Estimates, from a fitted model

Columns: ML-estimated heat conductivity [W/(m K)]; ML-estimated melting temperature [K]
Ca₂Ge₀.₄₉Si₀.₅₁ 1.26 1522
Ce₃Ho₂Bi₃S₆O₆ 1.16 1701
CaAg₂SnSe₄ 0.462 1085
ordered Cs₁.₅Rb₀.₅ScCl₅ 0.76 1006
AgBS₂ 1.51 1023
Ba₅Sn₂As₆ 0.96 1397
YbCd₂Mg₂ 45.3 909
SrAg₂SnSe₄ 0.494 1111
TaNiGe 9.3 1799
K₂S₄W 1.31 904
MnCu3GeS5 2.00 1134
Cs₂BeCdCl₆ 0.68 802
Ca8Sn3Ge 0.96 1568
CaReSO₆ 2.94 1018
SrZnSiO4 2.29 1758
K3Bi2I6Cl3 0.276 754
BaH₄SO₆ 1.08 714
NaScHf₂O₆ 2.94 2401
Ba₃.₀₁₅Sr₀.₃₃₅Sm₀.₆₆Sb₃ 0.61 1628
Li₄SnS₃ 2.24 1190
TbLu₃S₆ 1.75 1885
BiI0.01Cl0.99O (P4/nmm) 1.11 953
Zn3Ge2Te6 1.84 936
NaLi₆Co₃BrCl₁₂ 1.31 724
Hf₆CoAs₂ 13.6 2312
Cu₀.₉₉₉Tm₀.₀₁Mo₀.₉₉₁O₄ 3.38 1328
Ta₁₁Fe₂Te₈ (Pnnm, orthorhombic) 2.45 1680
Al2GeO5 8.5 1983
NaErSeO 2.98 1706
Lu₃Sc₅O₁₂ 6.2 2538
Mg₂Ge₀.₁₅Sn₀.₈₅ 3.89 1084
BeGa₁.₉₇Cr₀.₀₃O₄ 11.2 1940